Q: What does ML-r2SCAN+rVV10 give for the tetragonal Ag2AsCuSe4 (101) surface [I-4m2]?
A: The surface energy σ is 0.36 J m⁻².

Q: What does ML-r2SCAN give for the orthorhombic SrY2Nb2O9 (310) surface [Cmc2_1]?
A: The surface energy σ is 1.14 J m⁻².